Rough figures, taken from calculations and perturbed at random

## InGaZnO4 [P2/m], N on O's site next to interstitial F, an ordered alloy
approximate HSE06 results
remark: N_O–F_i(0) can rearrange into a lower defect; the host may rearrange around N_O–F_i(0); N_O–F_i can rearrange into a lower defect; F_i can rearrange into a lower defect
energy gain upon N_O(0) + F_i(0) → N_O–F_i(0): 1.37 eV

## m-HfO2, interstitial Li atom directly beside the S_O substitutional defect
approximate HSE06 results
remark: some electrons of S_O–Li_i(0) may be the host's own; a level of S_O–Li_i may be missing
binding energy of the neutral pair: 0.31 eV

## silicon, nearest-neighbor pair of interstitial Co and Al at a Si site
approximate HSE06 results
binding energy (Fermi level at the conduction band's bottom): 0.58 eV

## cuprite (Cu2O), Na on Cu's site next to Zn on Cu's site
approximate HSE06 results
binding energy (Fermi level at the conduction band's bottom): 0.41 eV

## rock-salt MgO, Al on Mg's site next to F on O's site
approximate HSE06 results
binding energy with pair and constituents neutral: 0.7 eV

## 4H-SiC [P63mc], Ga substituting for Si paired with substitutional Ga on the Si sublattice
approximate HSE06 results
binding energy of the complex formed via Ga_Si(-1) + Ga_Si(0) → Ga_Si–Ga_Si(-1): 0.37 eV

## hexagonal GaN, Cd on the Ga site next to Li in place of one Ga atom
approximate HSE06 results
binding energy for E_F pinned at mid-gap: -0.48 eV

## β-Ga2O3, C at a site normally held by O with one Zr atom in place of a host Ga atom as its nearest neighbour
approximate HSE06 results
remark: C_O–Zr_Ga(+5) has rearranged away from the named sites; C_O–Zr_Ga(+5) may not be converged
stabilization energy of the pair in C_O(+4) + Zr_Ga(+1) → C_O–Zr_Ga(+5): -1.99 eV

## wurtzite ZnO, substitutional N on the O sublattice next to a vacancy on the O site
approximate HSE06 results
fixed-charge binding energy (q = -1): -0.08 eV

## HfSiO4 [I41/amd], Al on the Si site next to Ti in place of one Hf atom
approximate HSE06 results
E_B (neutral): 0.33 eV

## bulk 2H-MoS2, C_S-F_S pair
approximate HSE06 results
energy lowering upon pairing, C_S(-1) + F_S(0) → C_S–F_S(-1): 1.1 eV

## Hf0.5Zr0.5O2 in hafnia's polar orthorhombic form, with Hf and Zr in alternate (001) planes, Ga on Hf's site next to Y on Hf's site
approximate HSE06 results
binding energy evaluated at mid-gap: 0.3 eV

## wurtzite AlN, substitutional Y on the Al sublattice beside Be at an Al site
approximate HSE06 results
binding energy, neutral complex from neutral partners: 0.68 eV

## zinc-blende ZnS [F-43m], nearest-neighbor pair of the Zn vacancy and a vacant S site
approximate HSE06 results
remark: the host may rearrange around v_S–v_Zn(+2)
pair binding energy (v_S(+2) + v_Zn(0) → v_S–v_Zn(+2)): 1.08 eV

## α-Al2O3, nearest-neighbour configuration of Cl occupying one O site and Zr on the Al sublattice
approximate HSE06 results
energy lowering upon pairing, Cl_O(+1) + Zr_Al(0) → Cl_O–Zr_Al(+1): 0.28 eV

## zinc-blende ZnSe, Cl on Se's site next to Cl on Se's site
approximate HSE06 results
remark: the host may rearrange around Cl_Se–Cl_Se(0)
stabilization energy of the pair in Cl_Se(+1) + Cl_Se(+1) + 2 e⁻ → Cl_Se–Cl_Se(0): 0.29 eV

## zinc-blende GaAs, Cu at a Ga site paired with a V_As vacancy
approximate HSE06 results
remark: v_As can rearrange into a lower defect
binding energy in the neutral charge state: 1.67 eV

## tungstenite (WS2) [P63/mmc], vacancy of W next to a vacancy of W
approximate HSE06 results
energy released by the reaction v_W(0) + v_W(0) → v_W–v_W(0): 2.79 eV

## monoclinic ZrO2, silicon at a zirconium site beside substitutional magnesium on the zirconium sublattice
approximate HSE06 results
remark: the host may rearrange around Mg_Zr–Si_Zr(0)
binding energy (positive if they attract) (Mg_Zr(0) + Si_Zr(0) → Mg_Zr–Si_Zr(0)): 0.91 eV

## rhombohedral LaAlO3 [R-3c], vacancy of La next to interstitial H
approximate HSE06 results
remark: the host may rearrange around v_La–H_i(+2); a lower state of v_La–H_i(+2) may be missing
complex binding energy for total charge +2: 1.41 eV

## C [Fd-3m], nearest-neighbor pair of a C vacancy and Si in place of one C atom
approximate HSE06 results
stabilization energy of the pair in Si_C(0) + v_C(+1) → Si_C–v_C(+1): 4.19 eV

## rutile TiO2 [P42/mnm], F at an O site paired with a Ti vacancy
approximate HSE06 results
remark: sensitive to the host's soft mode; the host may rearrange around F_O–v_Ti(0); F_O–v_Ti can rearrange into a lower defect; the host may rearrange around v_Ti(0)
binding energy (positive if they attract) (between neutral defects): 2.18 eV

## diamond-cubic Ge [Fd-3m], Al on the Ge sublattice adjacent to substitutional As on the Ge site
approximate HSE06 results
complex binding energy, Al_Ge(-1) + As_Ge(+1) → Al_Ge–As_Ge(0): 1.27 eV

## rutile SnO2, 1NN complex of substitutional Zn on the Sn site with the In-on-Sn substitution
approximate HSE06 results
fixed-charge binding energy (q = -2): 0.31 eV